# Output of a DFT surrogate for known or invented materials (not calculations)

According to ML-r²SCAN, YCoFe2 intermetallic (space group P4/mmm) has a minimum unscreened ħω_p over polarizations of 3.56 eV.
According to ML-r²SCAN, La3MgCu2 intermetallic (space group P4/mmm) has a minimum unscreened ħω_p over polarizations of 3.68 eV.